Rough figures, taken from calculations and perturbed at random.

The entry for the TaN(10-10) (P-6m2)/tetragonal GeO<sub>2</sub>(100) contact (remark: this method failed a lab check: a barrier's change between two metals on one substrate) records the approximate r2SCAN+rVV10 with HSE06 band edges n-type Schottky barrier height as 1.30 eV.
Evaluating the n-type Schottky barrier height for Ce(111) on top of AlN(11−20) (wurtzite structure) with approximate r2SCAN+rVV10 with HSE06 band edges gives about 2.8 eV.
In the approximate r2SCAN+rVV10 with HSE06 band edges description of the cubic ScSb(100)/cubic AlP(110) contact (remark: this method failed a lab check: a barrier's change between two metals on one substrate), the n-type Schottky barrier height is 1.0 eV.
With the approximate r2SCAN+rVV10 with HSE06 band edges functional, the n-type Schottky barrier height for the hexagonal Hf(0001)/hexagonal MoSe<sub>2</sub>(0001) contact (remark: this method failed a lab check: a barrier's change between two metals on one substrate) works out to 0.32 eV.
In this work, the n-type Schottky barrier height for AlN(000-1) covered by TiRh<sub>3</sub> (remark: this method failed its lab check) at the approximate r2SCAN with HSE06 band edges level is 3.2 eV.
This section concerns the B2 HoMg(111)/InSe(0001) (P6<sub>3</sub>/mmc) contact (remark: this method failed a lab check: a barrier's change between two metals on one substrate; 4f levels left out), whose n-type Schottky barrier height in approximate r2SCAN+rVV10 with HSE06 band edges is about 0.6 eV.
